Estimates, from a fitted model

For each compound: ML-estimated band gap energy [eV]; ML-estimated thermal conductivity [W/m·K]; ML-estimated energy of formation [eV/atom]; ML-estimated Debye temperature [K]
FeH6C6O2 = 3.36 3.0 -0.24 328
BeZnIn₂Te₅ (beryllium zinc indium telluride) = 1.61 1.9 -0.45 197
Cd₃SeTe₂ = 1.40 2.6 -0.58 166
PdSr₂GeO₆ = 1.76 3.5 -2.16 446
Li₂TeI₆ [#128] = 1.67 0.57 -0.69 132
Na₁.₉Tl₀.₁Te (sodium thallium telluride) [#225] = 2.19 1.4 -0.99 200
K₆Ta₃.₉Nb₀.₁S₂₂ (potassium tantalum niobium sulfide) = 2.08 1.1 -0.99 191
Ce₈Cr₂Pt₂S₁₉ (cerium chromium platinum sulfide) = 0.94 1.2 -1.84 270
BaLaCuS3 = 2.38 1.1 -1.97 263
AgIn₀.₈Al₀.₂Te₂ (silver indium aluminum telluride) = 1.20 0.9 -0.32 162
ordered BaS₀.₇₅Se₀.₂₅ = 3.54 3.5 -2.39 231
Ir₃Na₂C₃O₉F₂ = 2.70 2.6 -1.39 274
In₂BaGeS₆ = 2.92 0.8 -1.08 237
KHgH₃ (potassium mercury hydride) = 3.97 1.7 -0.11 178
MnCs₂Ge₃Se₈ = 2.01 0.67 -0.74 156
Cs2Sr3(P2O7)2 = 6.60 1.2 -2.96 318